Product: Zn2CdS3
ML-estimated band gap energy: 3.09 eV
Product: CsZn2I2BO3
ML-estimated band gap energy: 5.37 eV